1. TlBiS2(0001) [R-3m]/Al2O3(11-23) [R-3c] heterointerface, fit 4: ML-r2SCAN+rVV10 with HSE06 band edges valence offset (film less substrate) 2.6 eV
2. NaInSe2(11-20) [R-3m]/AlP(110) [F-43m] heterointerface: ML-r2SCAN+rVV10 with HSE06 band edges valence offset (film less substrate) -0.4 eV
3. Fm-3m KBr(100) on P21/m HfS3(001): ML-r2SCAN+rVV10 with HSE06 band edges valence offset (film less substrate) -0.1 eV
4. SnSe2(0001) [P-3m1]/Bi2MoO6(110) [Pca21] heterointerface: ML-r2SCAN+rVV10 with HSE06 band edges valence offset (film less substrate) 0.3 eV
5. CaF2(111) [Fm-3m]/YNiSb(110) [F-43m] heterointerface: ML-r2SCAN+rVV10 with HSE06 band edges valence offset (film less substrate) -6.8 eV
6. P-4m2 Si3Ge(110) [diamond structure (100)] on P-3m1 BaMg2Sb2(0001): ML-r2SCAN+rVV10 with HSE06 band edges valence offset (film less substrate) 0.2 eV
7. Fm-3m SrCl2(111) on Pnma CsPbBr3(010): ML-r2SCAN+rVV10 with HSE06 band edges valence offset (film less substrate) -2.3 eV
8. SrIn2O4(100) [Pnma]/Ge(111) [Fd-3m] heterointerface, fit 3: ML-r2SCAN+rVV10 with HSE06 band edges valence offset (film less substrate) -3.1 eV